a HfSi2 contact on CdS(000-1) was studied in ML-r2SCAN, where its interface energy equals -0.8 J/m².